Machine-learning estimates, not calculations

{"formula": "w-AlN", "case": "substitutional Sc on the Al sublattice beside a C atom occupying an Al site", "xc": "ML-predicted HSE06", "fixed-charge binding energy for C_Al(-3) + Sc_Al(0) → C_Al–Sc_Al(-3) [eV]": 0.81}
{"formula": "CuAu-I ordered InGaAs2", "case": "N on the As site next to Nb on the In site, an ordered alloy", "xc": "estimated HSE06", "binding energy (positive if they attract) (N_As(0) + Nb_In(0) → N_As–Nb_In(0)) [eV]": 0.31}
{"formula": "HfZrO4", "sg": "Pc", "case": "nearest-neighbour configuration of the Al_Hf substitutional defect and the S_O substitutional defect, an ordered alloy", "xc": "surrogate HSE06", "binding energy (positive if they attract) (Al_Hf(-1) + S_O(+6) → Al_Hf–S_O(+5)) [eV]": 3.55}
{"formula": "HfSiO4", "sg": "I41/amd", "case": "Y on the Hf sublattice immediately neighbouring substitutional Ga on the Hf site", "xc": "estimated HSE06", "binding energy evaluated at mid-gap [eV]": -0.21}